{"formula": "La6NbO12 (21-34) surface", "sg": "R-3, rhombohedral", "xc": "ML-r2SCAN", "surface energy per unit area [J/m²]": 0.79}
{"formula": "amorphous Si0.8Zr0.2O1.71N0.19 on Si", "xc": "ML-r²SCAN with hybrid band edges", "remark": "a learned potential made the glass; this method failed a lab check", "conduction band offset (barrier for electrons) [eV]": 2.29}
{"formula": "LaSc2TiN4", "sg": "P2/m", "case": "(12-2) surface", "xc": "ML-r2SCAN", "surface energy per unit area [J/m²]": 0.88}
{"formula": "interface between AgMg(110) and MgCO3(10−14)", "xc": "ML-r²SCAN+rVV10", "remark": "this method failed a lab check", "interfacial cleavage energy [J/m²]": 0.50}